Values estimated by a neural network for known or invented materials (not first-principles results):

BiGeO5Y in C2/c by ML-DFT (r2SCAN) → estimated spin-orbit-corrected direct band-gap energy 2.9 eV
LaO4Pa in Pbcm by ML-GW (G₀W₀@r2SCAN) → estimated spin-orbit-corrected direct band-gap energy 5.1 eV
AgSb5Se8 in F-43m by ML-hybrid DFT (HSE06) → estimated spin-orbit-corrected direct band-gap energy 1.1 eV
BeCsTe3Y in Cmcm by ML-r2SCAN+rVV10 → estimated spin-orbit-corrected direct band-gap energy 1.5 eV
AgBa2Br6Tl in R3 by ML-r2SCAN+rVV10 → estimated spin-orbit-corrected direct band-gap energy 3.4 eV
Be15FeS16 in P-1 by ML-GW (G₀W₀@r2SCAN) → estimated spin-orbit-corrected direct band-gap energy 2.7 eV
GaHgInS2Te2 in P1 by ML-r2SCAN+rVV10 → estimated spin-orbit-corrected direct band-gap energy 1.1 eV
GeSeTe3Zr in Cmc21 by ML-r2SCAN+rVV10 → estimated spin-orbit-corrected direct band-gap energy 0.6 eV
F13KPb2Sr2 in R-3 by ML-hybrid DFT (HSE06) → estimated spin-orbit-corrected direct band-gap energy 5.2 eV
CsCuKO4P in P21/c by ML-DFT (r2SCAN) → estimated spin-orbit-corrected direct band-gap energy 3.1 eV
Ga2O4Ra in P63 by ML-hybrid DFT (HSE06) → estimated spin-orbit-corrected direct band-gap energy 4.6 eV
Rb2KReO4 in P21 by ML-hybrid DFT (HSE06) → estimated spin-orbit-corrected direct band-gap energy 3.1 eV